BaLaF5 [P63/mmc] by ML-r2SCAN+U => effective hole mass 4.2 m_0
Gd6RhO12 [R-3] by ML-r²SCAN => effective hole mass 5.6 m_0
triclinic C₉H₁₅BN₈ [P1̄, No. 2] by ML-r²SCAN => effective hole mass 11.2 m_0
monoclinic Co₂HfSnO₆ (cobalt hafnium tin oxide) [P2₁/c, No. 14] by ML-r2SCAN+U => effective hole mass 6.4 m_0
triclinic VAsH₁₀C₄O₂ [P1̄, No. 2] by ML-r2SCAN+rVV10 => effective hole mass 13.3 m_0
tetragonal Sr(OH)Br·2H₂O [P4/nmm, No. 129] by ML-r2SCAN+rVV10 => effective hole mass 3.8 m_0
monoclinic K₃PuGe₄O₁₀ [C2/m, No. 12] by ML-r²SCAN => effective hole mass 38 m_0
monoclinic BaV₂PtO₈ (barium vanadium platinum oxide) [C2/m, No. 12] by ML-r2SCAN+U => effective hole mass 2.59 m_0
tetragonal NdCuCl₄ (neodymium copper chloride) [I4₁/a, No. 88] by ML-r2SCAN+rVV10 => effective hole mass 9.3 m_0
orthorhombic TiSb₂S₆ [Fdd2, No. 43] by ML-r²SCAN => effective hole mass 0.89 m_0
rhombohedral CeGa₃HS₈ [R3m, No. 160] by ML-r2SCAN+rVV10 => effective hole mass 2.47 m_0
CsCuCdS2 [Cmme] by ML-r2SCAN+rVV10, without spin-orbit coupling, averaged at 300 K, over all directions => mean hole effective mass m_h* 1.32 m_0
Tl2MoBr4Cl2 [C2/m] by ML-r2SCAN+rVV10 => effective hole mass 1.53 m_0
monoclinic Rb₆Ge₂O₇ [P2₁/c, No. 14] by ML-r²SCAN => effective hole mass 19.0 m_0
Li3MnB2S2N3 [Cm] by ML-r2SCAN+rVV10 => effective hole mass 1.24 m_0
tetragonal LaPaO₄ (lanthanum protactinium oxide) [I4₁/amd, No. 141] by ML-r2SCAN+U => effective hole mass 1.61 m_0
Ti3Ge9Te2O22 [F-43m] by an ML model of a calculation of effective masses (r2SCAN on HSE06's structure, without spin-orbit coupling) => mean hole effective mass m_h* 8.6 m_0
monoclinic Rb₂ZnP₄O₁₂ [Cc, No. 9] by ML-r²SCAN => effective hole mass 12.0 m_0
Np(HCrO3)2 [P-3m1] by ML-r2SCAN+rVV10 => effective hole mass 6.4 m_0
monoclinic C₆H₁₀Ge₈O₁₂Sr [C2/c, No. 15] by ML-r2SCAN+rVV10 => effective hole mass 6.5 m_0
orthorhombic Ba₂(H₂PO₃)₂(C₂O₄) [Pca2₁, No. 29] by ML-r2SCAN+rVV10 => effective hole mass 9.5 m_0
Mn2Tl6HgBr6Cl6 [C2/c] by ML-r2SCAN+U+rVV10 => effective hole mass 1.65 m_0
CsAcS2 [R-3m] by ML-r2SCAN+rVV10 => effective hole mass 1.64 m_0
triclinic CaCo(TeO₃)₂ [P1, No. 1] by ML-r2SCAN+U => effective hole mass 7.2 m_0
tetragonal SrZnBr₄ (strontium zinc bromide) [I4₁/a, No. 88] by ML-r2SCAN+rVV10 => effective hole mass 2.56 m_0
monoclinic HfWO₅ (hafnium tungsten oxide) [P2₁/c, No. 14] by ML-r2SCAN+rVV10 => effective hole mass 3.7 m_0
monoclinic C₈H₄BrN₂OTl [P2₁/c, No. 14] by ML-r2SCAN+rVV10 => effective hole mass 4.3 m_0
Cs2HgPTeS3 [Cm] by ML-r²SCAN => effective hole mass 1.39 m_0
AcSbS3 [C2/c] by ML-r2SCAN+rVV10 => effective hole mass 1.87 m_0
CaLa2O4 [C2/m] by an ML model of a calculation of effective masses (r2SCAN on HSE06's structure, without spin-orbit coupling) => mean hole effective mass m_h* 3.00 m_0
Rb3Nb4Zn2P8PdO34 [P1] by ML-r²SCAN => effective hole mass 17.7 m_0
Sr3MgAs2O9 [P-3m1] by ML-r²SCAN => effective hole mass 2.05 m_0